- MgPt₂Au (space group No. 123): ML-r2SCAN meta-GGA ρ·λ 9.5 ×10⁻¹⁶ Ω m²
- HPF6 (space group Fm-3m): ML-r2SCAN shifted to the HSE06 gap direct absorption edge (α = 1 μm⁻¹) 9.88 eV
- MnScF₆ (space group No. 15): ML-r2SCAN+U splitting between the lowest CB and the next like-spin CB 1.90 eV
- BaCa4La3Bi8Rh4 (space group P1): ML-r2SCAN+rVV10 vl 3.33 km s⁻¹
- LuGeO3 (space group P1): ML-r2SCAN meta-GGA Poisson ratio (ν) 0.299
- Ba₂IrCuAu₂ (space group No. 187): ML-r2SCAN+rVV10 atomisation energy per atom 4.37 eV per atom
- Rb2YNpS4 (space group P2/m): ML-r2SCAN+rVV10 estimated Eg^dir 0.81 eV
- Ni₂GaSn (space group No. 31): ML-r2SCAN+rVV10 N(EF) 0.340 per eV per atom
- YCu₂ScO₂Se₂ (space group No. 99): ML-r2SCAN meta-GGA frequency of the strongest IR mode 368 1/cm
- Ti₃ClC (space group No. 221): ML-r2SCAN meta-GGA spectral reflectance R(λ) at 633 nm 52.5 %
- La6Ti10Pd3O14 (space group P3m1): ML-r2SCAN+U bulk/shear modulus ratio 2.16
- Ca₃La₄ThPd₂₄ (space group No. 166): ML-r2SCAN meta-GGA ε″ (interband, 5 eV) 7.56
- Ag17In9 (space group Cm): ML-r2SCAN meta-GGA real part of the relative permittivity at 633 nm -23.3
- Ca₂Pt₂AuIn₃ (space group No. 8): ML-r2SCAN meta-GGA lowest plasma frequency ωp 3.78 eV
- bcc Li (110)/orthorhombic YGe (111): ML-r2SCAN+rVV10 shortest interfacial contact distance 2.58 Å
- Cs₂KFe₃F₁₂ (space group No. 69): ML-r2SCAN+U shifted to the HSE06 gap static index of refraction (electronic only) 1.510